# Surrogate-model predictions for real and hypothetical materials

ML-r2SCAN shifted to the HSE06 gap run on F4TlBiO6 in C2 finished: onset of direct absorption at 1 per μm = 2.79 eV
ML-r2SCAN shifted to the HSE06 gap run on Sn2Al2Ca2S9 in Cmm2 finished: onset of direct absorption at 1 per μm = 2.95 eV